# Approximate values from a learned model (not calculations)

| Compound | Space group | Theory | Energy of the lowest plasmon mode [eV] |
|---|---|---|---|
| SrLaMg2Zn2Ru2 | Pnnm, orthorhombic | ML-r²SCAN | 11 |
| SiNiMoRh | I-4m2, tetragonal | ML-r²SCAN | 20 |
| HfSnCO | R3m, rhombohedral | ML-r²SCAN | 12 |
| Sc15Al6Zn10Si4Ge5 | I4/mcm, tetragonal | ML-r²SCAN | 15 |